Q: What does ML-r2SCAN+rVV10 give for In(101) on Ga2O3(0001) (corundum structure) (remark: this method failed a lab check)?
A: The separation work is 0.95 J m⁻².

Q: What does ML-r2SCAN+rVV10 give for a Gd(C6H4O3P)(SeO4)·2H2O(010) slab in P-1?
A: The ionization potential (IP) is 6.20 eV.

Q: What does ML-r2SCAN+U give for an Al2Co3O12Si3 garnet(100) slab (from the bulk band edges)?
A: The ionization potential (IP) is 7.19 eV.

Task: estimate the ML-r2SCAN+rVV10 result for Al2GaO15Se2W2 in P6222 (at 300 K).
Answer: isotopically pure κph 4.6 W/m-K

Q: What does ML-r²SCAN give for a Bi8F6Sn(111) slab in P4/nmm?
A: The ionization potential (IP) is 4.46 eV.

Task: estimate the ML-r²SCAN result for MoSi6TaV in P2.
Answer: plasma frequency 2.13 eV

Q: What does ML-r²SCAN give for the (101) surface of Ca5Cu3 in I4/mcm?
A: The work function is 2.81 eV.

Q: What does ML-r2SCAN+rVV10 give for Rh(111)/NiGe(011) (remark: this method failed a lab check)?
A: The separation work is 3.36 J m⁻².

Q: What does ML-r²SCAN give for the (110) surface of CeMg4Rh2 in P42/mnm?
A: The work function is 3.47 eV.

Q: What does ML-r2SCAN+rVV10 give for the SbAsO4 bilayer (remark: this method failed a lab check)?
A: The work of adhesion (Wad) is 0.436 J m⁻².

Q: What does ML-HSEsol give for Ag2Na2SeTe in P4/nmm?
A: The predicted Eg is 0.97 eV.

Task: estimate the ML model of a learned potential result for amorphous Si29Sb19S52.
Answer: mass per unit volume 2.48 g/cm^3